Surrogate-model predictions (not calculations).

- BaSiS3 (P21/c), (11-2) surface: ML-r2SCAN+rVV10 γ_surf 0.5 J m⁻²
- Ta12Pt3C8 (P63/mcm), (21-30) surface: ML-r2SCAN meta-GGA γ_surf 2.6 J m⁻²